Neural-network predictions for possibly hypothetical materials (not calculations)

ML-r2SCAN+rVV10 with HSE06 band edges run on Au (100) contact to SnS2 monolayer (remark: this method failed a lab check) finished: electron barrier = 0.18 eV
ML-r2SCAN+rVV10 with HSE06 band edges run on Co (0001) contact to Bi2Se3 monolayer (remark: this method failed a lab check) finished: electron barrier = -0.80 eV
ML-r2SCAN+rVV10 with HSE06 band edges run on ZrTe2 contact to BiOCl monolayer (remark: this method failed a lab check) finished: electron barrier = 0.32 eV
ML-r2SCAN+rVV10 with HSE06 band edges run on TiC (100) contact to MoS2 monolayer (remark: this method failed a lab check) finished: electron barrier = 0.49 eV
ML-r2SCAN+rVV10 with HSE06 band edges run on TaC (100) contact to Sb2Te3 monolayer (remark: this method failed a lab check) finished: electron barrier = -0.39 eV
ML-r2SCAN+rVV10 with HSE06 band edges run on monolayer WSSe (S side down) on Rh(111) (remark: this method failed a lab check) finished: electron barrier = 0.80 eV
ML-r2SCAN+rVV10 with HSE06 band edges run on ZrSiSe contact to PtTe2 monolayer (remark: this method failed a lab check) finished: electron barrier = 0.92 eV
ML-r2SCAN+rVV10 with HSE06 band edges run on monolayer α-In2Se3 (octahedral In down) on Ga(010) (remark: this method failed a lab check) finished: electron barrier = -0.27 eV
ML-r2SCAN+rVV10 with HSE06 band edges run on monolayer GaTe on Ta2Se (remark: this method failed a lab check) finished: electron barrier = 0.37 eV
ML-r2SCAN+rVV10 with HSE06 band edges run on monolayer phosphorene on RuAl(110) (remark: this method failed a lab check) finished: electron barrier = 0.43 eV
ML-r2SCAN+rVV10 with HSE06 band edges run on Nb2CS2 contact to WS2 monolayer (remark: this method failed a lab check) finished: electron barrier = 1.76 eV
ML-r2SCAN+rVV10 with HSE06 band edges run on VN (100) contact to Sb2Te3 monolayer (remark: this method failed a lab check) finished: electron barrier = -0.31 eV